Formula	Theory	Remark	Density [g/cm3]
amorphous Nb92Hf8 oxynitride with 50% N	ML-r²SCAN+rVV10	a learned potential made the glass	5.40